Estimates from a network trained on simulations for possibly hypothetical materials (not simulated directly):

With ML-DFT-r2SCAN, we obtain for the (211) surface of Mo2AlB2 (P4/mbm) an E_surf of 2.64 J/m².
With ML-r²SCAN+rVV10, we obtain for the (100) facet of NiAl₃O₆ (C2/c) an E_surf of 1.73 J/m².